Estimated by a model fitted to DFT

| Crystal | Symmetry | System | Theory | Result |
|---|---|---|---|---|
| C | Fd-3m | Be on C's site next to Sc on C's site | ML-DFT-HSE06 | complex binding energy (positive means attraction) for (Be_C-Sc_C)^+1 formed from Be_C^0 + Sc_C^+1 5.74 eV |
| α-aluminum oxide | - | lutetium-zirconium pair (Lu_Al–Zr_Al) | estimated DFT-HSE06 | complex binding energy (positive means attraction) for (Lu_Al-Zr_Al)^0 formed from Lu_Al^0 + Zr_Al^0 0.4 eV |
| wurtzite aluminum nitride | - | vacancy-chlorine pair (Vac_N–Cl_i) | estimated DFT-HSE06 | complex binding energy (positive means attraction) for (Vac_N-Cl_i)^-2 formed from Vac_N^-1 + Cl_i^-1 1.48 eV |
| 4H-silicon carbide | P63mc | fluorine-iodine pair (F_C–I_Si) | estimated DFT-HSE06 | complex binding energy (positive means attraction) for (F_C-I_Si)^+3 formed from F_C^+1 + I_Si^+2 1.3 eV |
| C-type scandia | - | hafnium-zirconium pair (Hf_Sc–Zr_Sc) | estimated DFT-HSE06 | complex binding energy (positive means attraction) for (Hf_Sc-Zr_Sc)^-2 formed from Hf_Sc^-1 + Zr_Sc^-1 0.19 eV |
| ordered Hf0.5Zr0.5O2 | Pc | tellurium-iron pair (Te_O–Fe_i), ordered arrangement of the alloy atoms | surrogate DFT-HSE06 | complex binding energy (positive means attraction) for neutral pair from neutral constituents 0.54 eV |
| InGaZnO4 | P2/m | Cd on In's site next to Ta on In's site, an ordered alloy | ML-predicted DFT-HSE06 | complex binding energy (positive means attraction) for (Cd_In-Ta_In)^+2 formed from Cd_In^0 + Ta_In^+2 0.25 eV |
| m-zirconium dioxide | - | germanium-carbon pair (Ge_Zr–C_i) | estimated DFT-HSE06 | complex binding energy (positive means attraction) for neutral pair from neutral constituents 1.56 eV |
| h-boron nitride | P63/mmc | phosphorus-silicon pair (P_B–Si_B) | ML-estimated DFT-HSE06 | complex binding energy (positive means attraction) for (P_B-Si_B)^+2 formed from P_B^+1 + Si_B^+1 -0.42 eV |
| diamond cubic Si | Fd-3m | Pd on Si's site next to Pt on Si's site | ML-DFT-HSE06 | complex binding energy (positive means attraction) for (Pd_Si-Pt_Si)^0 formed from Pd_Si^0 + Pt_Si^0 1.22 eV |
| wurtzite gallium nitride | - | hafnium-molybdenum pair (Hf_Ga–Mo_Ga) | ML-estimated DFT-HSE06 | complex binding energy (positive means attraction) for (Hf_Ga-Mo_Ga)^+1 formed from Hf_Ga^+1 + Mo_Ga^0 0.25 eV |
| zinc blende Si0.5Ge0.5 | F-43m | nitrogen-ruthenium pair (N_Ge–Ru_Si), ordered arrangement of the alloy atoms | ML-DFT-HSE06 | complex binding energy (positive means attraction) for (N_Ge-Ru_Si)^-1 formed from N_Ge^-1 + Ru_Si^0 1.24 eV |
| germanium-I | - | tin-chromium pair (Sn_Ge–Cr_i) | estimated DFT-HSE06 | complex binding energy (positive means attraction) for (Sn_Ge-Cr_i)^+1 formed from Sn_Ge^0 + Cr_i^+1 0.08 eV |
| hexagonal La2O3 | P-3m1 | Cu on La's site next to S on O's site | surrogate DFT-HSE06 | complex binding energy (positive means attraction) for Fermi energy at the conduction band edge 1.21 eV |
| zinc blende ZnSe | - | aluminum-carbon pair (Al_Zn–C_i) | ML-estimated DFT-HSE06 | complex binding energy (positive means attraction) for neutral pair from neutral constituents 1.49 eV |
| cubic yttria | - | fluorine-tungsten pair (F_O–W_Y) | ML-predicted DFT-HSE06 | complex binding energy (positive means attraction) for (F_O-W_Y)^+1 formed from F_O^+1 + W_Y^0 0.3 eV |